ML estimates for real and hypothetical materials:

Crystal	Symmetry	System	Method	Ionization energy [eV]
MnMg3S4 (311)	P-43m, No. 215	from the bulk band edges	ML-DFT (r2SCAN)	6.24
SrFeOSe	R32	(11-20) surface, from the bulk band edges	ML-DFT (r2SCAN)	3.94
TaSbO4 (001)	P21/c, No. 14	from the bulk band edges	ML-r2SCAN+U	6.21
NiSr2Si2O7 (110)	P-421m, No. 113	from the bulk band edges	ML-hybrid DFT (HSE06)	6.31